These notes report only estimates from a machine-learned model of what the named methods would give, not calculations or measurements. Some random noise has been added.

Estimated defect-defect binding energy for the first-neighbour pair formed by Li substituting for Si and one Ru atom in an interstitial position in Si (Fd-3m) (remark: all defects neutral) (ML-predicted HSE06): 2.9 eV.
Note that the ML-predicted HSE06 defect-defect binding energy for a pair of adjacent defects in SiGe, ordered as zinc blende (the real alloy is random) comprising Be substituting for Si and one N atom in place of a host Ge atom (remark: all defects neutral) is 2.0 eV.
The entry for a vacancy whose nearest neighbours include three Mg in Ge after capturing the vanadium interstitial records the ML-predicted HSE06 interstitial binding energy (relative to the existing neutral cluster and a distant neutral interstitial, positive if bound) as about 2.7 eV.
Property: binding energy (neutral pair relative to its separate neutral parts, positive if bound); system: silicon with the Cu_Si substitutional defect sitting right next to one Pd atom in place of a host Si atom; ML-predicted HSE06 value: about 0.97 eV.
